Machine-learning estimates, not calculations

Formula  Method  Remark  Result
rhodium(111) grown on Zr3GeO8(101)  surrogate r²SCAN+rVV10  this method failed a lab check: work of separation  separation work 1.56 J/m^2
orthorhombic bismuth vanadate (010) grown on rhombohedral gallium oxide (01-12)  surrogate r²SCAN+rVV10  -  separation work 1.74 J/m^2
Pa-3 RuTe2(110) on F-43m HfPdSn(110)  surrogate r²SCAN+rVV10  -  separation work 2.59 J/m^2
Pnma CoB(110) on F-43m GaAs(100)  surrogate r²SCAN+rVV10  this method failed a lab check: work of separation  separation work 2.54 J/m^2
Ti6Ge5(011) grown on yttrium monosilicide (010)  surrogate r²SCAN+rVV10  -  separation work 2 J/m^2
CdZnTe2(100) [zincblende (110)] grown on SiC2N4(100)  surrogate r²SCAN+rVV10  -  separation work 1.01 J/m^2
molybdenum(100) grown on hafnium disilicide (010)  surrogate r²SCAN+rVV10  -  separation work 4.69 J/m^2
Fm-3m Cu(100) on Pm-3m CsBr(110)  surrogate r²SCAN+rVV10  this method failed a lab check: work of separation  separation work 0.46 J/m^2
P213 PdGa(110) on Fm-3m NaCl(110)  surrogate r²SCAN+rVV10  this method failed a lab check: work of separation  separation work 0.47 J/m^2
yttrium orthoaluminate (100) (orthorhombic perovskite structure) with a palladium(001) overlayer  surrogate r²SCAN+rVV10  this method failed a lab check: a work of adhesion's change between two substrates  ideal work of separation (W_sep) 1.46 J/m^2
cobalt monosilicide (100) grown on holmium(0001)  surrogate r²SCAN+rVV10  -  separation work 3.72 J/m^2
LaCuO3(01-12) grown on lead iodide (0001) [4H polytype]  surrogate r²SCAN+rVV10  this method failed a lab check: work of separation  separation work 0.36 J/m^2
P4/mmm Ba2Nb5O9(001) on R-3m Ge4As2Te7(0001)  surrogate r²SCAN+rVV10  this method failed a lab check: work of separation  separation work 0.92 J/m^2
Al2SiO5(001) (andalusite structure) with a zinc(0001) overlayer  surrogate r²SCAN+rVV10  this method failed a lab check: a work of adhesion's change between two substrates  ideal work of separation (W_sep) 0.55 J/m^2
CoPt(001) grown on yttrium dihydride (110)  surrogate r²SCAN+rVV10  -  separation work 2.82 J/m^2
TiGa3(112) grown on CuBS2(101)  surrogate r²SCAN+rVV10  this method failed a lab check: work of separation  separation work 1.58 J/m^2
barium peroxide (001) grown on rubidium oxide (110)  surrogate r²SCAN+rVV10  -  separation work 0.5 J/m^2
gadolinium antimonide (100) grown on copper zinc silicon sulfide (010)  surrogate r²SCAN+rVV10  this method failed a lab check: work of separation  separation work 0.86 J/m^2
Fddd TiSi2(010) on P-3m1 La2O2S(0001)  surrogate r²SCAN+rVV10  this method failed a lab check: work of separation  separation work 1.15 J/m^2
N-terminated Ti3AlN(001) (antiperovskite structure) with a gold(001) overlayer  surrogate r²SCAN+rVV10  this method has passed no lab check, and failed one on pairs that react  ideal work of separation (W_sep) 2.7 J/m^2
Cu2CdSiTe4(001) grown on lanthanum oxychloride (001)  surrogate r²SCAN+rVV10  -  separation work 0.21 J/m^2
molybdenum trioxide (100) (molybdite structure) with an Al3Sc(111) overlayer  surrogate r²SCAN+rVV10  this method failed a lab check: a work of adhesion's change between two substrates  ideal work of separation (W_sep) 2.67 J/m^2
Pb(111) on MgWO4(010) (wolframite structure)  surrogate r²SCAN+rVV10  this method failed a lab check: a work of adhesion's change between two substrates  ideal work of separation (W_sep) 0.39 J/m^2
yttrium diboride (10-11) grown on LaMg3(111)  surrogate r²SCAN+rVV10  -  separation work 2.25 J/m^2
tantalum dioxide (101) grown on nickel monosilicide (001)  surrogate r²SCAN+rVV10  -  separation work 2.14 J/m^2
Pm-3m SrTl(111) on Cmcm CsCuO(110)  surrogate r²SCAN+rVV10  this method failed a lab check: work of separation  separation work 0.68 J/m^2
iron(100) grown on molybdenum mononitride (10-10)  surrogate r²SCAN+rVV10  -  separation work 4.2 J/m^2
platinum diselenide (0001) grown on indium(III) selenide (10-10)  surrogate r²SCAN+rVV10  this method failed a lab check: work of separation  separation work 0.26 J/m^2
LaCd(110) grown on copper gallium sulfide (101)  surrogate r²SCAN+rVV10  this method failed a lab check: work of separation  separation work 1.81 J/m^2
P63mc AlN(10-10) on Pnma Ca2Ge(100)  surrogate r²SCAN+rVV10  -  separation work 1.82 J/m^2
ruthenium(10-10) grown on ThCu2P2(0001)  surrogate r²SCAN+rVV10  this method failed a lab check: work of separation  separation work 3.02 J/m^2
I4/mcm Nb5Ge3(110) on P-4m2 CdZnTe2(100) [zincblende (110)]  surrogate r²SCAN+rVV10  this method failed a lab check: work of separation  separation work 1.88 J/m^2